Surrogate-model predictions

With ML-predicted HSE06, we obtain for a lanthanum atom occupying a gallium site paired with a beryllium interstitial in wurtzite GaN [P63mc] a fixed-charge binding energy (q = 0) of 0.44 eV.
Calculations on a Mg_Zn substitution next to interstitial H in zinc-blende ZnTe with ML-HSE06 yield an equilibrium binding energy at the valence band's top of 0.17 eV.
Calculations on a nitrogen atom occupying an oxygen site next to substitutional zirconium on the tin sublattice in tetragonal SnO with ML-estimated HSE06 yield a complex binding energy for total charge -1 of -0.04 eV.
Calculations on substitutional C on the O site in the first coordination shell of one Cu atom in an interstitial position in β-Ga2O3 with surrogate HSE06 yield an energy gain upon C_O(+4) + Cu_i(+1) → C_O–Cu_i(+5) of -0.91 eV.
With ML-predicted HSE06, we obtain for the 1NN complex of the Cd-on-Zn substitution with In at a site normally held by Zn in wurtzite ZnO [P63mc] a binding energy (positive if they attract) (Fermi level at the valence band's top) of -0.26 eV.
Calculations on the Bi_C-C_Si pair in 4H-SiC [P63mc] with ML-estimated HSE06 yield a stabilization energy of the pair in Bi_C(0) + C_Si(0) → Bi_C–C_Si(0) of 2.13 eV.
With ML-HSE06, we obtain for the nearest-neighbour configuration of a vacancy left by a missing Mo atom and Sb occupying one Mo site in 2H-MoS2 [P63/mmc] a charge-conserving binding energy for Sb_Mo(-1) + v_Mo(-2) → Sb_Mo–v_Mo(-3) of -0.37 eV.
With ML-HSE06, we obtain for the Re-on-Sn substitution and Re substituting for Sn side by side in rutile SnO2 [P42/mnm] an energy released by the reaction Re_Sn(+2) + Re_Sn(+3) → Re_Sn–Re_Sn(+5) of -1.99 eV.
Calculations on interstitial N in the first coordination shell of the Si-on-As substitution in zinc-blende GaAs with ML-HSE06 yield a binding energy associated with Si_As(-1) + N_i(-1) → Si_As–N_i(-2) of -0.12 eV.
With ML-predicted HSE06, we obtain for Ba on the Zr sublattice directly beside Cd at a site normally held by Zr in monoclinic ZrO2 [P21/c] a pair binding energy at total charge 0 of 1.24 eV.
With ML-HSE06, we obtain for a complex of a single Si atom replacing C and the Li_i defect at nearest-neighbour separation in diamond (C) a binding energy, neutral complex from neutral partners of 0.49 eV.
With ML-HSE06, we obtain for a vacancy on the Zn site beside Zr substituting for Zn in zinc-blende ZnS [F-43m] a binding energy (positive if they attract) (Zr_Zn(+2) + v_Zn(0) → Zr_Zn–v_Zn(+2)) of 0.54 eV.
With ML-HSE06, we obtain for Na at a site normally held by Zn next to a vacant O site in InGaZnO4 [P2/m] (an ordered alloy) a binding energy for E_F pinned at the conduction band's bottom of 0.21 eV.
With ML-HSE06, we obtain for a defect pair of a vanadium interstitial defect and calcium-site manganese in fluorite CaF₂ a binding energy Eb for Mn_Ca[0] + vanadiumᵢ[2+] -> (Mn_Ca–vanadiumᵢ)[2+] (energy released on pairing) of 0.64 eV.
With ML-HSE06, we obtain for a nearest-neighbor pair of an extra, interstitial cobalt atom and substitutional arsenic on the nitrogen sublattice in h-BN [P63/mmc] a defect-pair binding energy for As_N(0) + Co_i(+2) → As_N–Co_i(+2) of 0.77 eV.
With estimated HSE06, we obtain for In at an interstitial site with a single Na atom replacing In as its nearest neighbour in bixbyite In2O3 a binding energy (positive if they attract) (Na_In(-2) + In_i(+3) → Na_In–In_i(+1)) of 4 eV.
Calculations on a nearest-neighbor pair of a K atom at an interstitial site and a W atom occupying an Al site in α-Al2O3 with ML-predicted HSE06 yield a binding energy (positive if they attract) (Fermi level at the conduction band's bottom) of 1.66 eV.
With ML-predicted HSE06, we obtain for Cd on La's site next to a vacancy of O in hexagonal La2O3 a binding energy (positive if they attract) (Cd_La(-3) + v_O(-1) → Cd_La–v_O(-4)) of 0.62 eV.
Calculations on substitutional lutetium on the indium sublattice paired with tellurium at a phosphorus site in zinc-blende InP with surrogate HSE06 yield a stabilization energy of the pair in Lu_In(0) + Te_P(+1) → Lu_In–Te_P(+1) of 0.02 eV.
Calculations on C on O's site next to Y on Ge's site in hexagonal GeO2 with ML-HSE06 yield a charge-conserving binding energy for C_O(+2) + Y_Ge(-1) → C_O–Y_Ge(+1) of 2.78 eV.
With surrogate HSE06, we obtain for a K interstitial beside N at a Sb site in zinc-blende GaSb [F-43m] an energy lowering upon pairing, N_Sb(0) + K_i(+1) + 2 e⁻ → N_Sb–K_i(-1) of 0.3 eV.
With surrogate HSE06, we obtain for Ca in place of one Al atom beside As replacing a N atom in wurtzite AlN a reaction energy gain for As_N(+3) + Ca_Al(+1) + h⁺ → As_N–Ca_Al(+5) of 2.59 eV.
Calculations on a complex of Sc replacing a Hf atom and an O interstitial in HfZrO4 [Pc] (an ordered alloy) with estimated HSE06 yield a neutral complex dissociation energy of 0.67 eV.
Calculations on a vacant Zr site beside substitutional Hf on the Si sublattice in zircon-type ZrSiO4 with ML-estimated HSE06 yield a binding energy (positive if they attract) (Fermi level at the valence band's top) of 1.26 eV.
Calculations on C on P's site next to O on P's site in zinc-blende GaP [F-43m] with ML-predicted HSE06 yield a binding energy in the neutral charge state of 1.88 eV.
Calculations on Hf occupying one Ti site paired with one Ga atom in place of a host Ti atom at nearest-neighbour distance in rutile TiO2 [P42/mnm] with ML-estimated HSE06 yield a defect-pair binding energy for Ga_Ti(-1) + Hf_Ti(0) → Ga_Ti–Hf_Ti(-1) of -0.04 eV.
Calculations on B on W's site next to interstitial Ni in bulk 2H-WS2 with ML-estimated HSE06 yield a binding energy for all-neutral constituents of 1.7 eV.
With surrogate HSE06, we obtain for the N_O-V_Hf complex in monoclinic HfO2 [P21/c] a binding energy (positive if they attract) (N_O(-1) + v_Hf(-4) → N_O–v_Hf(-5)) of -1.02 eV.
With ML-estimated HSE06, we obtain for a complex of carbon in place of one selenium atom and gallium replacing a selenium atom in 2H-WSe2 a charge-conserving binding energy for C_Se(-1) + Ga_Se(-1) → C_Se–Ga_Se(-2) of 0.18 eV.
Calculations on a Fe atom at an interstitial site beside a Zn_Y substitution in bixbyite Y2O3 with ML-HSE06 yield a binding energy with pair and constituents neutral of 3.78 eV.
With ML-HSE06, we obtain for a single N atom replacing As in the first coordination shell of the B_Al substitutional defect in zinc-blende AlAs [F-43m] a complex binding energy, B_Al(0) + N_As(0) → B_Al–N_As(0) of -0.45 eV.
With ML-HSE06, we obtain for a nearest-neighbor pair of a Co_i interstitial and antimony at a silicon site in Si-I a pair binding energy for a Fermi level at the valence band's top of -0.46 eV.